Estimates, from a fitted model

# ML-estimated band gap energy [electron-volts]; ML-estimated melting point [kelvin]; ML-estimated volume per atom [Å³]
B0.8In0.2P | 1.9 1785 13.92
Li0.06Cu0.94BiP2Se6 | 1.3 807 24.7
Ag0.928Na2.07Y0.4Gd0.6Cl6 | 4.3 763 24.9
ZnIn0.4Sc1.6S4 | 2.0 1626 20.9
Na2Mn2Te3O9 | 3.3 1062 15.29
CeCs2P2Se7 | 1.9 1024 32.4
EuCdGe0.7Si0.3S4 | 2.5 1285 23.6
NaVCuO4 | 2.0 1163 11.88